Estimates for ideal, clean interfaces

According to ML-predicted r2SCAN+rVV10, Fdd2 Ba3P4(110) on F-43m CdS(110) has a work of interfacial separation of 0.68 J/m².
At the ML-predicted r2SCAN+rVV10 level, P-3m1 SrMg2As2 (10-11) deposited on Fm-3m SrS (100) shows a work of interfacial separation of 0.88 J/m².
At the ML-predicted r2SCAN+rVV10 level, C2/m Nb6C5(110) on Cmcm YGe(001) shows a work of interfacial separation of 2.64 J/m².
According to ML-predicted r2SCAN+rVV10, P2_13 CoSi (110) deposited on Pm-3m NbRh3 (110) has a work of interfacial separation of 4.52 J/m².
At the ML-predicted r2SCAN+rVV10 level, I4/mcm Zr2Ni (211) deposited on Pm-3m ZrRu (100) shows a work of interfacial separation of 4.79 J/m².
At the ML-predicted r2SCAN+rVV10 level, Pm-3m Ni3Si(100) on Fd-3m HfMo2(110) shows a work of interfacial separation of 5.2 J/m².
According to ML-predicted r2SCAN+rVV10, Fd-3m Ge (100) deposited on Pm-3m CsPbCl3 (100) has a work of interfacial separation of 0.4 J/m².
At the ML-predicted r2SCAN+rVV10 level, R-3m PtCoO2 (0001) deposited on I4/mcm Ba3SiO5 (001) (remark: this method failed a lab check: work of separation) shows a work of interfacial separation of 1.56 J/m².
According to ML-predicted r2SCAN+rVV10, P2_12_12_1 GeF2 (100) deposited on P4/nmm NdOBr (001) has a work of interfacial separation of 0.2 J/m².
At the ML-predicted r2SCAN+rVV10 level, Pmmn Cu3Sn(100) on Fd-3m SrPd2(111) shows a work of interfacial separation of 2.06 J/m².
At the ML-predicted r2SCAN+rVV10 level, Fm-3m PtIn2 (110) deposited on I-4 Ti3Ge (101) shows a work of interfacial separation of 2.6 J/m².
At the ML-predicted r2SCAN+rVV10 level, Fm-3m TbTe(100) on P6/mmm NdGa2(10-12) shows a work of interfacial separation of 1.55 J/m².
At the ML-predicted r2SCAN+rVV10 level, P6_3/mmc MnAs (10-10) deposited on P6_3/mmc TlInS2 (0001) (remark: this method failed a lab check: work of separation) shows a work of interfacial separation of 0.39 J/m².
At the ML-predicted r2SCAN+rVV10 level, P6_3/mmc K3As (0001) deposited on I4_1/amd YPO4 (110) shows a work of interfacial separation of 0.67 J/m².
According to ML-predicted r2SCAN+rVV10, the Ca (001)–HfSi (210) interface (remark: this method has passed no lab check, and failed one on pairs that react) has a work of separation (WoS) of 1.74 J/m².
At the ML-predicted r2SCAN+rVV10 level, Cmcm YGe3 (010) deposited on I4/mmm TaNi2 (110) shows a work of interfacial separation of 3.97 J/m².